ML estimates for real and hypothetical materials.

When a CsPbCl3(100) [Pm-3m]/HfPdSn(100) [F-43m] junction is calculated with ML-r2SCAN+rVV10 (remark: this method failed a lab check), the ideal work of separation (W_sep) is 1.03 J m⁻².